Estimated by a model fitted to DFT

Crystal  Space group  Case  Functional  Remark  Result
alpha-quartz SiO2  -  complex formed by Hf replacing Si and the Cr interstitial  estimated HSE  shallow levels aren't counted  (0/−1) CTL above the VBM 6.93 eV
argutite (GeO2)  -  complex formed by C replacing O and the Cu interstitial  ML-estimated HSE  shallow levels aren't counted  (0/−1) CTL above the VBM 2.74 eV
ordered Hf0.5Zr0.5O2  Pc, no. 7  complex formed by La replacing Hf and Zn replacing Zr, ordered alloy structure  surrogate HSE  shallow levels aren't counted  (+2/+1) CTL above the VBM 0.41 eV
C  Fd-3m, no. 227  complex formed by a substitutional Au atom and a substitutional N atom  ML-predicted HSE  shallow levels aren't counted  (−1/−2) CTL above the VBM 3.97 eV
m-HfO2  -  complex formed by S replacing O and Y replacing Hf  ML-estimated HSE  shallow levels aren't counted  (+5/+3) CTL above the VBM 1.23 eV
β-SiC  -  complex formed by Al replacing Si and Be replacing Si  ML-HSE  shallow levels aren't counted  (−1/−2) CTL above the VBM 0.92 eV
bixbyite In2O3  Ia-3  Nb on In's site next to W on In's site  ML-HSE  shallow levels aren't counted  (+5/+4) CTL above the VBM 2.04 eV
β-Si3N4  P6_3/m, no. 176  complex formed by As replacing Si and a vacant N site  ML-HSE  shallow levels aren't counted  (−2/−3) CTL above the VBM 4.98 eV
A-type La2O3  -  complex formed by Si replacing La and Te replacing O  ML-predicted HSE  shallow levels aren't counted  (+3/+1) CTL above the VBM 1.79 eV
GaAs  -  complex formed by S replacing As and an As interstitial  surrogate HSE  shallow levels aren't counted  (+2/+1) CTL above the VBM 0.24 eV
monoclinic ZrO2  P21/c  In on Zr's site next to interstitial H  ML-HSE  shallow levels aren't counted  (0/−2) CTL above the VBM 4.27 eV
cubic Y2O3  Ia-3  B on Y's site next to Sn on Y's site  ML-HSE  shallow levels aren't counted  (−2/−3) CTL above the VBM 5.31 eV